Neural-network predictions (not first-principles results).

We ran ML-DD-RSH-CAM on a tellurium antisite on the bromine site (Te_Br) in tetragonal LaTeBr (P4/nmm, No. 129) (remark: further charges may be stable) and found that its charge-state transition level (0/1−) referenced to the VBM is 0.29 eV.
We ran ML-RPBE on the (20-1) monoclinic Rb4PtO4 surface (C2/m, No. 12) and found that its H adsorption energy (RPBE) is -0.72 eV.